Neural-network predictions (not first-principles results):

Within ML-HSE06, CaMg7Ga16Si8As32 (I-42m) is found to have an estimated band gap of 1.49 eV. Y3AlGeS7 (P63) was studied in ML-HSE06, where its estimated band gap equals 2.42 eV. Within ML-HSE06, monoclinic CaSc₇V₇O₃₂Se (Cm) is found to have an estimated band gap of 4.41 eV. Within ML-HSE06, SrScGe (P4/nmm) is found to have an estimated band gap of 0.00 eV. Within ML-HSE06, orthorhombic Cd₂KCsSb₂ (Fmm2) is found to have an estimated band gap of 0.55 eV. tetragonal Sb₁₆ZnBe₇SnSi₇Te₃₂ (P4̄2m) was studied in ML-HSEsol, where its estimated band gap equals 0.47 eV. tetragonal SnCuAs₂ (I4̄2d) was studied in ML-HSE06, where its estimated band gap equals 0.00 eV. Within ML-GW (G0W0@r2SCAN), trigonal TiHfSr₃GeO₉ (P3m1) is found to have an estimated band gap of 4.98 eV. monoclinic BeSrRb₂H₆ (P2₁) was studied in ML-HSE06, where its estimated band gap equals 4.45 eV. orthorhombic Zn₇MgLi₆O₁₂ (Cmcm) was studied in ML-HSE06, where its estimated band gap equals 1.70 eV. Within ML-HSE06, monoclinic CoCu₃Fr₂F₁₂ (C2/m) is found to have an estimated band gap of 0.03 eV. Rh4Cu3As (P4/mmm) was studied in ML-HSE06, where its estimated band gap equals 0.00 eV. orthorhombic MgCu₂Se₂ (Pnnm) was studied in ML-HSE06, where its estimated band gap equals 1.30 eV. Cs2SrPrAs2 (P-4m2) was studied in ML-HSE06 (remark: 4f levels left out), where its estimated band gap equals 0.00 eV. monoclinic ZnRb₄O₃ (Cc) was studied in an ML model of an optimally tuned hybrid with spin-orbit coupling, where its estimated band gap equals 4.06 eV. Within ML-HSE06 with spin-orbit coupling, hexagonal AlZnTeSe (P6₃/m) is found to have an estimated band gap of 2.01 eV. cubic Au₃Mo₃Na₅S₇ (Fd3̄m) was studied in ML-GW (G0W0@r2SCAN), where its estimated band gap equals 1.55 eV. Within ML-HSE06, monoclinic HfY₄Sb₂Se (P2₁/c) is found to have an estimated band gap of 0.00 eV. Within ML-HSE06, tetragonal Be₃CdTe₄ (P4̄m2) is found to have an estimated band gap of 2.40 eV. orthorhombic Pt₂BiTi₃ (Immm) was studied in ML-HSE06, where its estimated band gap equals 0.00 eV. monoclinic InHf₄N (P2/m) was studied in ML-HSE06, where its estimated band gap equals 0.00 eV. orthorhombic BaTe₂F₁₀ (Imm2) was studied in ML-HSE06, where its estimated band gap equals 6.63 eV. Within an ML model of an optimally tuned hybrid with spin-orbit coupling, Ga5As3S3 (Pna21) is found to have an estimated band gap of 2.16 eV. tetragonal SnHgLi₂Se₄ (I4̄) was studied in ML-DD-RSH-CAM with spin-orbit coupling, where its estimated band gap equals 2.49 eV.